ML-r2SCAN+rVV10 predicts that single-layer MoSSe (Se side down) contacted by Ti(10-11) has a unrelaxed work of separation of 2.6 J/m².
ML-r2SCAN+rVV10 predicts that single-layer MoSSe (S side down) contacted by Pb(111) has a unrelaxed work of separation of 0.5 J/m².
ML-r2SCAN+rVV10 predicts that single-layer h-BN contacted by CoSi2(110) has a unrelaxed work of separation of 0.3 J/m².
ML-r2SCAN+rVV10 gives single-layer MoS2 contacted by Cu(111) a unrelaxed work of separation of 1.0 J/m².
ML-r2SCAN+rVV10 predicts that single-layer Bi2Se3 contacted by Tl(0001) has a unrelaxed work of separation of 0.5 J/m².
ML-r2SCAN+rVV10 predicts that single-layer SnS contacted by TaC(100) has a unrelaxed work of separation of 0.8 J/m².
ML-r2SCAN+rVV10 predicts that single-layer Bi2Se3 contacted by ZrSiSe has a unrelaxed work of separation of 0.3 J/m².
ML-r2SCAN+rVV10 gives single-layer GaTe contacted by Ti3C2Cl2 a unrelaxed work of separation of 0.2 J/m².
ML-r2SCAN+rVV10 gives single-layer MoSSe (Se side down) contacted by Sb(0001) a unrelaxed work of separation of 0.2 J/m².
ML-r2SCAN+rVV10 gives single-layer SnSe2 contacted by Hf(0001) a unrelaxed work of separation of 6.8 J/m².
ML-r2SCAN+rVV10 gives monolayer SnSe2 on Os(10-10) a unrelaxed work of separation of 5.8 J/m².
ML-r2SCAN+rVV10 gives monolayer h-BN on Nb2CS2 a unrelaxed work of separation of 0.3 J/m².
ML-r2SCAN+rVV10 predicts that single-layer BiOI contacted by Sn(101) has a unrelaxed work of separation of 0.3 J/m².
ML-r2SCAN+rVV10 gives single-layer WSe2 contacted by Ca2N a unrelaxed work of separation of 1.4 J/m².
ML-r2SCAN+rVV10 predicts that single-layer TiS3 contacted by Ti2CCl2 has a unrelaxed work of separation of 0.3 J/m².
ML-r2SCAN+rVV10 gives single-layer GeSe contacted by Mo(110) a unrelaxed work of separation of 4.1 J/m².
ML-r2SCAN+rVV10 predicts that single-layer SnO contacted by W(111) has a unrelaxed work of separation of 2.3 J/m².
ML-r2SCAN+rVV10 gives monolayer GaSe on ZrSiTe a unrelaxed work of separation of 0.2 J/m².
ML-r2SCAN+rVV10 predicts that single-layer GaSe contacted by Au(100) has a unrelaxed work of separation of 0.6 J/m².
ML-r2SCAN+rVV10 predicts that monolayer PdS2 on Ti(0001) has a unrelaxed work of separation of 6.9 J/m².
ML-r2SCAN+rVV10 predicts that single-layer arsenene contacted by ZrSiS has a unrelaxed work of separation of 0.3 J/m².
ML-r2SCAN+rVV10 gives single-layer SnS2 contacted by Ga(010) a unrelaxed work of separation of 5.7 J/m².
ML-r2SCAN+rVV10 gives monolayer PdS2 on NbSe2 a unrelaxed work of separation of 0.3 J/m².
ML-r2SCAN+rVV10 gives single-layer PbI2 contacted by Pd(100) a unrelaxed work of separation of 1.6 J/m².
ML-r2SCAN+rVV10 predicts that single-layer α-In2Se3 (octahedral In down) contacted by NiSi2(110) has a unrelaxed work of separation of 0.7 J/m².
ML-r2SCAN+rVV10 predicts that monolayer GaTe on TaN(110) has a unrelaxed work of separation of 1.6 J/m².
ML-r2SCAN+rVV10 predicts that single-layer SnS contacted by Al(111) has a unrelaxed work of separation of 0.5 J/m².
ML-r2SCAN+rVV10 gives single-layer BiOCl contacted by PtTe a unrelaxed work of separation of 0.2 J/m².
ML-r2SCAN+rVV10 gives monolayer ZrNCl on CoSi2(111) a unrelaxed work of separation of 0.3 J/m².
ML-r2SCAN+rVV10 predicts that monolayer GeS on Mo(111) has a unrelaxed work of separation of 4.5 J/m².
ML-r2SCAN+rVV10 gives monolayer Bi2Se3 on NbN(100) a unrelaxed work of separation of 1.6 J/m².